Surrogate-model predictions for materials that may not exist

At the ML-r2SCAN with HSE06 band edges level, Sb on the Si site in SiAg2SnGe2Sb6 (F-43m) (in the growth regime where the defect forms most readily) (remark: further charges may be stable) shows a formation energy with Fermi level in mid gap of 0.63 eV.